A fitted model's guesses for possibly hypothetical materials.

compound	space group	method	index of refraction at 589 nm for light polarized perpendicular to the c-axis
rhombohedral BaGeF4	R-3m	ML-r2SCAN shifted to the HSE06 gap	1.72
Ag2SrBaCl6	R3	ML-r2SCAN shifted to the HSE06 gap with spin–orbit coupling	1.82
trigonal BiInV2O8	P-3m1	ML-r2SCAN shifted to the HSE06 gap	2.12
trigonal BaAlBiO6	P312	ML-r2SCAN shifted to the HSE06 gap	2.09
rhombohedral NaRhS2	R-3m	ML-r2SCAN shifted to the HSE06 gap	3.71
tetragonal Rb2FeCoC8O8	I-4	ML-r2SCAN shifted to the HSE06 gap	1.74
tetragonal Ag2MgGeS4	I-42m	ML-r2SCAN+rVV10 shifted to the HSE06 gap	2.55
tetragonal Ra2Ag2NiS2Te2	I4/mmm	ML-r2SCAN shifted to the HSE06 gap	3.16
Ca6P3H2Br	P-3m1	ML-r2SCAN shifted to the HSE06 gap	2.76
tetragonal CsNaUF8	I-4	ML-r2SCAN shifted to the HSE06 gap	1.62
CsSrS2	P63/mmc	ML-r2SCAN+rVV10 shifted to the HSE06 gap	2.01
trigonal LaBiIrO6	P-31c	ML-r2SCAN shifted to the HSE06 gap	2.53
tetragonal CaMnCoF6	P4_2nm	ML-r2SCAN+U shifted to the HSE06 gap	1.48
trigonal ScKP2Se6	P-31c	ML-r2SCAN+rVV10 shifted to the HSE06 gap	2.77
tetragonal palladium(II) oxide chloride	I4_1/amd	ML-r2SCAN shifted to the HSE06 gap	2.37
tetragonal Cs2TaOF5	I4mm	ML-r2SCAN shifted to the HSE06 gap	1.52
tetragonal BaPdF4	I-4m2	ML-r2SCAN shifted to the HSE06 gap	1.60
Ba2MgPb2O7	P-421m	ML-r2SCAN shifted to the HSE06 gap	2.10
tetragonal RaMn2As2	I4/mmm	ML-r2SCAN shifted to the HSE06 gap	3.81
CsNaUCl6	P-31c	ML-r2SCAN+U shifted to the HSE06 gap	1.61
CaMgF4	I-4m2	ML-r2SCAN shifted to the HSE06 gap	1.39
LaBeSbO	P4/nmm	ML-r2SCAN shifted to the HSE06 gap	3.60
tetragonal MnBeCl4	I4_1/amd	ML-r2SCAN shifted to the HSE06 gap	1.77
RhBO3	P63/m	ML-r2SCAN shifted to the HSE06 gap	2.31
MnTi3O8	P63mc	ML-r2SCAN+U shifted to the HSE06 gap	2.46
Ca4PbO6	R-3c	ML-r2SCAN shifted to the HSE06 gap	2.00
tetragonal Sr10Te2S7O	I4	ML-r2SCAN shifted to the HSE06 gap with spin–orbit coupling	2.26
Ac3S4At	P4/mmm	ML-r2SCAN shifted to the HSE06 gap with spin–orbit coupling	2.43
trigonal Pu(HAsO3)2	P-3m1	ML-r2SCAN+rVV10 shifted to the HSE06 gap	1.87
trigonal BaTa2S6	P-31m	ML-r2SCAN+rVV10 shifted to the HSE06 gap	3.84
trigonal dilithium acetylide	P3_112	ML-r2SCAN shifted to the HSE06 gap	1.87
tetragonal Fr2Ca2BiAs	P4mm	ML-r2SCAN shifted to the HSE06 gap with spin–orbit coupling	3.28